Surrogate-model predictions

With surrogate HSE, we obtain for an As_Mg-Y_Mg pair in magnesium oxide (remark: shallow levels aren't counted) a transition level above valence band (+2/0) of 4.37 eV.

Calculations on N migration by the interstitial mechanism in SiC (P63mc) (4H, charge +1) with ML-estimated HSE yield a migration barrier of 2.65 eV.

Calculations on a Cu_Zr-Ta_Zr pair in monoclinic zirconium dioxide with surrogate HSE yield a binding energy (positive if they attract) (Cu_Zr(-2) + Ta_Zr(+1) → Cu_Zr–Ta_Zr(-1)) of 0.6 eV.

With estimated HSE, we obtain for a Si_N-Li_i pair in gallium nitride a binding energy (positive if they attract) (Fermi level at mid-gap) of 0.75 eV.

Calculations on a Li_i-N_i pair in monoclinic hafnia with surrogate HSE yield a binding energy (positive if they attract) (Li_i(+1) + N_i(-1) → Li_i–N_i(0)) of 0.64 eV.

Calculations on Ba on Al's site next to a vacancy of O in α-Al2O3 (R-3c) with ML-predicted HSE yield a binding energy (positive if they attract) (Fermi level at the conduction band's bottom) of 1.3 eV.

With estimated HSE, we obtain for an In_W-v_S pair in 2H-tungsten disulfide (No. 194) a binding energy (positive if they attract) (In_W(-1) + v_S(0) → In_W–v_S(-1)) of 0.58 eV.

With ML-estimated HSE, we obtain for a Ba_Ga-Cu_Ga pair in gallium arsenide (remark: shallow levels aren't counted) a transition level above valence band (0/-1) of 0.31 eV.

Calculations on tellurium-vacancy-assisted migration of tellurium-site selenium in zinc telluride (2+ charge state) with ML-estimated r²SCAN yield a migration barrier of 1.53 eV.

Calculations on a Ta_Si-Te_N pair in sinoite (disilicon dinitride oxide) with surrogate HSE (remark: shallow levels aren't counted) yield a transition level above valence band (+2/+1) of 3.03 eV.

Calculations on interstitial platinum (Pt_i) diffusion in zinc oxide (3+ charge state) with estimated HSE yield a migration barrier of 1.14 eV.

Calculations on interstitial cobalt (Co_i) diffusion in rhombohedral LAO (No. 167) (3+ charge state) with ML-estimated r²SCAN yield a migration barrier of 2.66 eV.